Surrogate-model predictions

Fm-3m Ca (110)/Fm-3m SrCl2 (110) stack; estimated r²SCAN+rVV10 (remark: this method failed a lab check: work of separation); work of separation 0.5 J m⁻²
Fm-3m Al (100)/Fm-3m Pd (111) stack; estimated r²SCAN+rVV10; work of separation 4.75 J m⁻²
I4/mcm Ba3TiS5 (001)/Fm-3m GeTe (100) stack; estimated r²SCAN+rVV10; work of separation 0.7 J m⁻²
Na(110) on C(001) (diamond structure); estimated r²SCAN+rVV10 (remark: this method failed its lab check); work of separation 1.21 J m⁻²